# Approximate values from a learned model for real and hypothetical materials (not simulated directly)

Q: What does ML-r²SCAN give for Br dissolved in Ni at 400 K?
A: The Gibbs free energy of grain boundary segregation is -1.3 eV.